lanthanum orthoferrite [P4_2mc, #105] by ML-DFT-r2SCAN => electronic dielectric constant 5.88
SnUTl2Te4 (1 0 2) surface [P2/m, #10] by ML-r²SCAN+rVV10 => surface energy per unit area 0.37 J m⁻²